Learned estimates of DFT results for real and hypothetical materials (not first-principles results):

Ni5Pt3(001) (P4/mmm, No. 123) by ML-RPBE => RPBE adsorption energy of H -0.29 eV
W0.59C0.1N0.24H0.07 glass (mass density 3.013 g cm⁻³) by ML-r²SCAN+rVV10 (remark: a learned potential made the glass) => Young's modulus of elasticity 428 GPa
ThY2Fe4In2 (C2/m, No. 12) by ML-r²SCAN => Drude plasma energy ħΩ_p 2.27 eV
zinc(II) oxide (P6_3mc, No. 186), aluminum dopant on a zinc site by ML-HSE (remark: further charges may be stable) => (+1/0) level relative to the valence band maximum 2.47 eV
Al2H3F3 (R32) by ML-r²SCAN => high-frequency relative permittivity 2.59
CsO(010) [Immm] grown on BaZrO3(100) [Pm-3m] by ML-r²SCAN+rVV10 with HSE06 band edges => valence band offset E_v(film) − E_v(substrate) 1.80 eV
N in W at 450 K by ML-r²SCAN => ΔG_seg (bulk → GB) -2.88 eV
MgSnAs2(001) (P-42c, No. 112) by ML-r²SCAN+rVV10 => specific surface energy 0.85 J/m²